Surrogate-model predictions.

Calculations on Sc4MgAgGa2 in P21/m with ML-r²SCAN yield an estimated band gap of 0.0 eV.
With ML-r²SCAN, we obtain for ordered Ba0.75SrCa0.25TeO in Cmcm a static dielectric constant of 14.
With ML-r²SCAN, we obtain for Ni2In on an InP(110) substrate an interface energy of 0.2 J/m².
Calculations on CuTi2SbO6 in Amm2 with ML-r2SCAN+rVV10 yield a shear modulus of 40 GPa.
With ML-r²SCAN, we obtain for the (110) surface of Tl3GeS4 in P-43n a surface energy of 0.1 J/m2.
Calculations on monolayer HfSe2 on an Au(110) electrode with ML-r2SCAN+rVV10 yield a unrelaxed work of separation of 0.7 J/m².
With ML-HSE, we obtain for BiInO3 in P43212 an estimated band gap of 4.0 eV.
Calculations on higher manganese silicide Mn4Si7 with ML-r2SCAN and PBEsol+U yield an electronic permittivity of 31.
Calculations on a (2-11)-oriented surface of Y3CuO6 in P-1 with ML-r2SCAN+U yield an ionization potential of 6.2 eV.
Calculations on a Vac_Ca center in Ca2SrO3 in Pn-3m (in the growth limit that most favours this defect) with ML-r2SCAN with HSE06 band edges (remark: further charges may be stable) yield a formation energy with Fermi level in mid gap of 0.0 eV.
With ML-r2SCAN+rVV10, we obtain for melt-quenched amorphous Al0.87Mg0.07Nb0.06O1.52 (remark: a learned potential made the glass) a formation energy of -3.2 eV/atom.
With ML-r²SCAN, we obtain for CuSiAgOs2Pd2 in R-3m (remark: without LO-TO splitting) a highest zone-center phonon of 341 cm-1.
Calculations on Ta2CoNiSn2 in P-3m1 with ML-r²SCAN yield an estimated band gap of 0.0 eV.
Calculations on the Al3Ir–a-Al2O3 interface, interfacial oxygen 7 nm⁻² with ML-r²SCAN (remark: a learned potential made the glass) yield a unrelaxed work of separation of 2.7 J/m².
Calculations on FeNi8Ir2 in C2/m with ML-r²SCAN yield a plasma frequency of 3.8 eV.
With ML-r2SCAN+rVV10, we obtain for ordered Cs0.5K0.5NaNbAgS4 in R3m a formation energy of -1.1 eV/atom.
With ML-r2SCAN with hybrid band edges, we obtain for an a-Mg0.6As0.4O1.6/GaN gate stack (remark: a learned potential made the glass; this method failed a lab check) an electron barrier of 1.4 eV.
Calculations on an a-B0.9Sc0.1O1.29N0.14/4H-SiC gate stack with ML-r2SCAN with hybrid band edges (remark: a learned potential made the glass; this method failed a lab check) yield an electron barrier of 3.1 eV.
Calculations on Na3AsSe4 in I-43m with ML-r2SCAN+rVV10 yield a formation energy of -0.8 eV/atom.
With ML-r2SCAN+rVV10, we obtain for amorphous Ti56Si44 oxide (remark: a learned potential made the glass) a formation energy of -3.1 eV/atom.
With ML-r2SCAN+rVV10, we obtain for amorphous Bi47Ga28In25 oxide (remark: a learned potential made the glass) a density of 7.3 g/cm³.
Calculations on Ti2PS2 (2L) with ML-r2SCAN+rVV10 (remark: this method failed a lab check) yield a work of separation of 0.37 J/m².
Calculations on monolayer h-BN on a NbN(100) electrode with ML-r2SCAN+rVV10 yield a unrelaxed work of separation of 0.5 J/m².
Calculations on amorphous Si0.9Hf0.1S2 on monolayer MoSe2 with ML-r2SCAN with hybrid band edges (remark: a learned potential made the glass; this method failed a lab check) yield an electron barrier of 1.4 eV.
Calculations on cubic BaF2(111) covered by hcp Os(10-10), lattice match 3 with ML-r2SCAN+rVV10 (remark: this method failed a lab check) yield a work of separation of 0.8 J/m².
Calculations on amorphous Ga65Se24Te11 with ML-HSE (remark: a learned potential made the glass) yield an estimated gap without tail states of 1.9 eV.
Calculations on a Cl_S center in MoSeS in R3m with ML-r2SCAN+rVV10 with HSE06 band edges (remark: further charges may be stable) yield a transition level above valence band (+1/0) of 1.0 eV.
With ML-r²SCAN, we obtain for a (102)-oriented surface of CaBiTaO5 in Pbca a surface energy of 0.9 J/m2.
With ML-r2SCAN+rVV10 with HSE06 band edges, we obtain for a CrB-type NiB(010)/Sb2TePo2(0001) (R3m) stack (remark: this method failed a lab check) an electron barrier of -0.2 eV.
With an ML model of a dielectric-dependent hybrid+SOC, we obtain for the β-Ga2O3–β-(Al0.625Ga0.375)2O3 heterointerface, coherently strained to (−201)-oriented β-AlIn0.25Ga0.75O3 (remark: this method failed a lab check) an electron barrier from the first layer into the second of 1.0 eV.
Calculations on a neutral Vac_Ge center in TiCoGe in P4/nmm (Ge-rich limit) with ML-r²SCAN yield a formation energy of 3.2 eV.
With ML-r²SCAN, we obtain for a (100)-oriented surface of HfAsSe in P213 an adsorption energy of OH by r2SCAN of -0.9 eV.